K3CoO3 (Cmcm) by ML-r2SCAN+U shifted to the HSE06 gap -> zero-frequency electronic birefringence Δn(0) 0.181
CaCu2V2O8 (I-42d) by ML-r2SCAN shifted to the HSE06 gap -> zero-frequency electronic birefringence Δn(0) 0.056
Al2SiS4 (#82) by ML-r2SCAN shifted to the HSE06 gap -> zero-frequency electronic birefringence Δn(0) 0.070
TaBiO4 (#8) by ML-r2SCAN shifted to the HSE06 gap -> zero-frequency electronic birefringence Δn(0) 0.081
C12H13CuHfO3 (#2) by ML-r2SCAN+rVV10 shifted to the HSE06 gap -> zero-frequency electronic birefringence Δn(0) 0.167
BiZr2LaBr6Cl6 (#174) by ML-r2SCAN+U shifted to the HSE06 gap -> zero-frequency electronic birefringence Δn(0) 0.136
Al2H2Se4NO13 (C2/c) by ML-r2SCAN+rVV10 shifted to the HSE06 gap -> zero-frequency electronic birefringence Δn(0) 0.115
Mg2PdI2Cl2 (P1) by ML-r2SCAN+rVV10 shifted to the HSE06 gap -> zero-frequency electronic birefringence Δn(0) 0.29